Estimated by a model fitted to DFT

cubic TiC (100)/orthorhombic WP2 (021) stack / surrogate r2SCAN+rVV10 / separation work 1.63 J/m2
cubic ZnTe (111)B/cubic BN (111)B stack / surrogate r2SCAN+rVV10 / separation work 1.2 J/m2
rhombohedral Ni3S2 (10-11)/tetragonal TiGa3 (112) stack / surrogate r2SCAN+rVV10 / separation work 1.74 J/m2
orthorhombic TaNi3 (001)/orthorhombic V2MoO8 (010) stack / surrogate r2SCAN+rVV10 (remark: this method failed a lab check: work of separation) / separation work 2.25 J/m2
orthorhombic ZrSi2 (001)/cubic ZnTe (110) stack / surrogate r2SCAN+rVV10 (remark: this method failed a lab check: work of separation) / separation work 0.75 J/m2
orthorhombic PtGe2 (010)/rhombohedral KHoS2 (10-14) stack / surrogate r2SCAN+rVV10 (remark: this method failed a lab check: work of separation) / separation work 0.76 J/m2
Sc (0001) bonded to LaGaO3 (100) (orthorhombic perovskite type) / surrogate r2SCAN+rVV10 (remark: this method failed a lab check: a work of adhesion's change between two substrates) / ideal work of separation (W_sep) 3.55 J/m2
cubic NdPt2 (110)/orthorhombic LaCrO3 (001) stack / surrogate r2SCAN+rVV10 (remark: this method failed a lab check: work of separation) / separation work 2.37 J/m2
cubic TbMg (111)/cubic YMg (100) stack / surrogate r2SCAN+rVV10 / separation work 1.92 J/m2
tetragonal TaBO4 (100)/cubic AgBr (110) stack / surrogate r2SCAN+rVV10 / separation work 1.09 J/m2
cubic Rb2Se (110)/orthorhombic Sr2Ta2O7 (010) stack / surrogate r2SCAN+rVV10 / separation work 0.75 J/m2
hexagonal NbSe2 (0001)/cubic NaBr (110) stack / surrogate r2SCAN+rVV10 (remark: this method failed a lab check: work of separation) / separation work 0.24 J/m2
cubic ZrIr3 (111)/tetragonal KAgO (101) stack / surrogate r2SCAN+rVV10 (remark: this method failed a lab check: work of separation) / separation work 1.67 J/m2
P213 RuGe(100) on I4/mmm Ca2ZnN2(001) / surrogate r2SCAN+rVV10 / separation work 1.86 J/m2
cubic ScPd3 (111)/monoclinic Nb2O5 (100) stack / surrogate r2SCAN+rVV10 (remark: this method failed a lab check: work of separation) / separation work 1.63 J/m2
P21 Te2O5(001) on P63mc GaN(10-10) / surrogate r2SCAN+rVV10 / separation work 1.32 J/m2